{"compound": "Pt3Mg3Y2La", "space_group": "No. 38", "method": "ML-r²SCAN", "plasma frequency ωp [eV]": 3.25}
{"compound": "Al3RhBa8", "space_group": "No. 21", "method": "ML-r²SCAN", "E_f [eV/atom]": -0.17}
{"compound": "amorphous Si28.6Al10.6O36.5N24.3", "method": "ML-r²SCAN", "remark": "a learned potential made the glass", "form. energy [eV/atom]": -2.13}
{"compound": "Pb3Ag10NiSc2Lu5(10-10) surface", "space_group": "No. 186", "method": "ML-r²SCAN", "E_vac − EF [eV]": 3.85}
{"compound": "ZnCu3Li2(10-11) surface", "space_group": "No. 166", "method": "ML-GGA-PBEsol", "surface formation energy [J/m^2]": 1.18}
{"compound": "Hf6PbSb", "space_group": "P-6m2", "method": "ML-r2SCAN, quasi-harmonic to first order", "average linear CTE at 300 K (r2SCAN) [10⁻⁶/K]": 9.0}
{"compound": "GaSb/GaAs1−xSbx (x = 0.9375), strained to GaSb (110)", "method": "ML-HSE06 + SOC", "remark": "this method failed a lab check", "band offset CBM(GaAs0.0625Sb0.9375) − CBM(GaSb) [eV]": -0.13}
{"compound": "Sc3CSF", "space_group": "P21/m", "system": "(001) surface", "method": "ML-r²SCAN", "E_vac − EF [eV]": 3.23}
{"compound": "P-1 Ca2V2O7(101) grown on Pnma SrCO3(001)", "method": "ML-r2SCAN+rVV10 with HSE06 band edges", "band offset VBM(Ca2V2O7) − VBM(SrCO3) [eV]": -0.46}
{"compound": "C3O2S2F4", "space_group": "Cccm", "method": "ML-r2SCAN+rVV10", "bulk modulus B0 [GPa]": 10.6}
{"compound": "I-42d CuBS2(103) grown on Fd-3m Si(100), coincidence cell 4", "method": "ML-r2SCAN+rVV10 with HSE06 band edges", "band offset VBM(CuBS2) − VBM(Si) [eV]": -0.71}
{"compound": "CuAlSe2", "space_group": "I-42d", "system": "Cu migration by the vacancy mechanism, charge: 1, path: the easiest", "method": "ML-HSE06 on a learned potential's paths", "diffusion barrier [eV]": 0.79}
{"compound": "GaPd8Si2", "space_group": "No. 12", "method": "ML-r²SCAN", "plasma frequency ωp [eV]": 4.77}
{"compound": "Al2FePu", "space_group": "No. 63", "method": "ML-r²SCAN", "bulk modulus B0 [GPa]": 82}
{"compound": "Fm-3m Cu(110) on top of Ibam Ba2ZnAs2(010)", "method": "ML-r2SCAN+rVV10", "remark": "this method failed a lab check", "work of separation (WoS) [J/m^2]": 1.31}
{"compound": "Ga4SiC4(10-10) surface", "space_group": "No. 186", "method": "ML-r2SCAN+rVV10", "surface formation energy [J/m^2]": 1.75}
{"compound": "CaAlFeO4", "space_group": "Pnma", "method": "ML-r²SCAN", "predicted bandgap [eV]": 1.43}
{"compound": "PaYIr2O8", "space_group": "No. 119", "method": "ML-r²SCAN", "predicted bandgap [eV]": 0.05}
{"compound": "Co4Rh5Si(10-110) surface", "space_group": "No. 166", "method": "ML-r²SCAN", "E_vac − EF [eV]": 4.90}
{"compound": "In2SmNaSb2O8(100) surface", "space_group": "No. 141", "method": "ML-r²SCAN", "remark": "4f levels left out", "ionisation energy [eV]": 5.24}
{"compound": "BAu4Cu3", "space_group": "No. 123", "method": "ML-r²SCAN", "resistivity ρ at 300 K [micro-ohm cm]": 11.9}
{"compound": "amorphous Hf22.5La9.6Si4.8O51.1N12", "method": "ML-r²SCAN", "remark": "a learned potential made the glass", "static relative permittivity εr": 20.3}
{"compound": "InLa2S", "space_group": "No. 194", "method": "ML-r2SCAN, from the Fermi surface", "mean intraband plasma frequency [eV]": 2.86}
{"compound": "amorphous indium-arsenic-sulfur (25 at.% In, 24 at.% As and 51 at.% S)", "method": "ML-r2SCAN with HSE06's shift", "remark": "a learned potential made the glass; this method failed a lab check", "predicted optical band gap Eg from the Tauc plot [eV]": 1.60}